# Approximate values from a learned model (not first-principles results)

Tl3Ir on top of a-ZrO2
functional: ML-DFT (r2SCAN)
remark: a learned potential made the glass; this method failed a lab check
eWF: 3.9 eV

crystalline NbZrN2 on amorphous ZrO2
functional: ML-DFT (r2SCAN)
remark: a learned potential made the glass; this method failed a lab check
eWF: 3.5 eV

In3Al on top of a-HfSiO4
functional: ML-DFT (r2SCAN)
remark: a learned potential made the glass; this method failed a lab check
eWF: 4.1 eV

crystalline W3ZrC4 on top of a-HfO2
functional: ML-DFT (r2SCAN)
remark: a learned potential made the glass; this method failed a lab check
eWF: 4.1 eV

Mo3Ba on top of a-Al2O3, interfacial oxygen 4.5 nm⁻²
functional: ML-DFT (r2SCAN)
remark: a learned potential made the glass; this method failed a lab check
eWF: 3.2 eV

largely disordered PtY on amorphous HfO2
functional: ML-DFT (r2SCAN)
remark: a learned potential made the glass; this method failed a lab check
eWF: 3.5 eV

crystalline Zr3ScC4 on top of a-SiO2
functional: ML-DFT (r2SCAN)
remark: a learned potential made the glass; this method failed a lab check
eWF: 3.6 eV

BaGa on top of a-ZrO2
functional: ML-DFT (r2SCAN)
remark: a learned potential made the glass; this method failed a lab check
eWF: 3.5 eV

Sb3Al on top of a-HfO2
functional: ML-DFT (r2SCAN)
remark: a learned potential made the glass; this method failed a lab check
eWF: 3.8 eV

RhMo on amorphous SiO2
functional: ML-DFT (r2SCAN)
remark: a learned potential made the glass; this method failed a lab check
eWF: 4.3 eV

crystalline Sn3Al on amorphous ZrO2 with 2 O/nm² between them
functional: ML-DFT (r2SCAN)
remark: a learned potential made the glass; this method failed a lab check
eWF: 3.9 eV

crystalline TiV on top of a-Al2O3, interfacial oxygen 7 nm⁻²
functional: ML-DFT (r2SCAN)
remark: a learned potential made the glass; this method failed a lab check
eWF: 3.6 eV